Estimated by a model fitted to DFT

crystal; method; remark; work of separation [J/m²]
hexagonal ruthenium (101̄0) with a hexagonal Zr₅Ge₃ (101̄0) overlayer; estimated r2SCAN+rVV10; -; 4.84
orthorhombic titanium digermanide (010) with a fcc rhodium (100) overlayer; estimated r2SCAN+rVV10; -; 4.38
P4/mmm Ba2Nb5O9(001) on Pnma Nb2C(201); estimated r2SCAN+rVV10; -; 2.88
trigonal hafnium disulfide (0001) with a hexagonal niobium diboride (0001) overlayer; estimated r2SCAN+rVV10; this method failed a lab check: work of separation; 2.12
antiperovskite Sr₃BiN (110) with a cubic MgSe₂ (110) overlayer; estimated r2SCAN+rVV10; -; 1.38
cubic cesium tellurium bromide (100) with a L12 VIr₃ (100) overlayer; estimated r2SCAN+rVV10; this method failed a lab check: work of separation; 0.58
β-Mn-type Mo₃Al₂C (100) with a cubic erbium antimonide (100) overlayer; estimated r2SCAN+rVV10; -; 2.28
Fm-3m NbN(100) on Fm-3m Th(100); estimated r2SCAN+rVV10; -; 2.6
I4/mcm TlInTe2(110) on R-3m CsICl2(01-12); estimated r2SCAN+rVV10; -; 0.26
interface between lead (111) and FeB-type hafnium monosilicide (111); estimated r2SCAN+rVV10; this method has passed no lab check, and failed one on pairs that react; 1.42
Cu3Au-type PaIr₃ (100) with a hexagonal NbAu₂ (112̄0) overlayer; estimated r2SCAN+rVV10; -; 4.26
trigonal germanium dioxide (101̄1) with a fcc silver (110) overlayer; estimated r2SCAN+rVV10; this method failed a lab check: work of separation; 1.52
rhombohedral RbTmO₂ (0001) with a hexagonal copper(II) sulfide (0001) overlayer; estimated r2SCAN+rVV10; this method failed a lab check: work of separation; 0.64
orthorhombic titanium monosilicide (210) with a hexagonal tungsten carbide (112̄0) overlayer; estimated r2SCAN+rVV10; -; 4.03
hexagonal ruthenium (0001) with a hexagonal scandium diboride (0001) overlayer; estimated r2SCAN+rVV10; -; 5.66
rhombohedral barium hexafluorotitanate (112̄0) with a cubic zinc sulfide (110) overlayer; estimated r2SCAN+rVV10; -; 0.22
hexagonal tantalum diboride (101̄2) with a rutile iridium oxide (110) overlayer; estimated r2SCAN+rVV10; -; 4.52
P63/mmc Tc(0001) on Fm-3m Rh(111); estimated r2SCAN+rVV10; -; 6.01
cubic silicon (100) with a silicon carbide (100) (F4̄3m) overlayer; estimated r2SCAN+rVV10; -; 4.2
rhombohedral ZnPdF₆ (0001) with a hexagonal zirconium (0001) overlayer; estimated r2SCAN+rVV10; this method failed a lab check: work of separation; 8.14
tetragonal PZT 50/50 (110) [perovskite (100)] with a fcc aluminum (110) overlayer; estimated r2SCAN+rVV10; this method failed a lab check: work of separation; 1.55
cubic scandium nitride (100) with a tetragonal Nb₅Se₄ (110) overlayer; estimated r2SCAN+rVV10; this method failed a lab check: work of separation; 0.99
tetragonal tungsten trioxide (001) with a rhombohedral antimony telluride (0001) overlayer; estimated r2SCAN+rVV10; -; 0.28
rhombohedral barium hexafluorostannate (112̄0) with a cubic MgAu (110) overlayer; estimated r2SCAN+rVV10; this method failed a lab check: work of separation; 0.64
cubic rubidium calcium fluoride (110) with a cubic ruthenium aluminide (110) overlayer; estimated r2SCAN+rVV10; this method failed a lab check: work of separation; 0.65
Cmmm Nb5B6(010) on Fm-3m ZrN(100); estimated r2SCAN+rVV10; -; 5.53
rhombohedral calcium carbonate (0001) with a CsCl-type HoHg (111) overlayer; estimated r2SCAN+rVV10; this method failed a lab check: work of separation; 1.48
P4/mmm TaRu(101) on R-3m AgScO2(11-20); estimated r2SCAN+rVV10; this method failed a lab check: work of separation; 2.77
Fd-3m YIr2(111) on I-42d AgAlTe2(110); estimated r2SCAN+rVV10; this method failed a lab check: work of separation; 1.99
rhombohedral sodium nitrate (0001) with a rhombohedral ZnPdF₆ (0001) overlayer; estimated r2SCAN+rVV10; -; 0.53
anti-ThCr2Si2-type Gd₂BiO₂ (101) with a hexagonal Zr₅Ge₃ (0001) overlayer; estimated r2SCAN+rVV10; -; 2.31
P4/nmm BiOI(001) on I-42d AgAlSe2(101); estimated r2SCAN+rVV10; -; 0.21